Output of a DFT surrogate for possibly hypothetical materials (not simulated directly).

[ML-r²SCAN+rVV10 with HSE06 band edges] Co(0001) on GaPO4(01−12): n-type barrier height = 2.60 eV